Li2Ga2TeSe3 [C2, monoclinic]
functional: ML-r2SCAN + SOC
valence-band spin splitting: 5.02 meV

Fr2ZrGe2F14 [I-4, tetragonal]
functional: ML-r2SCAN + SOC
valence-band spin splitting: 3.30 meV